Machine-learning estimates, not calculations

Within ML-r2SCAN+rVV10, NiFe₂O₄ (100) [spinel (110)] grown on Sc₂O₃ (110) is found to have a separation work of 1.59 J/m^2.

Within ML-r2SCAN+rVV10, SnSe (010) (Cmcm) grown on MgS (100) is found to have a separation work of 0.4 J/m^2.

Within ML-r2SCAN+rVV10, Ru₇B₃ (0001) grown on Li₃P (10-10) (remark: this method failed a lab check: work of separation) is found to have a separation work of 2.64 J/m^2.

Within ML-r2SCAN+rVV10, CsICl₂ (11-20) grown on hexagonal GaN (10-10) is found to have a separation work of 0.41 J/m^2.